La2PI2 (P-3m1) was studied in ML-r2SCAN+D4, where its shear modulus G equals 13.3 GPa. Within ML-r2SCAN with HSE06's shift, melt-quenched amorphous silicon aluminum boron oxynitride (Al/(Si+Al+B) = 0.3, B/(Si+Al+B) = 0.15, N/(N+O) = 0.49) (remark: a learned potential made the glass; this method failed a lab check) is found to have an estimated Tauc band gap of 5.13 eV.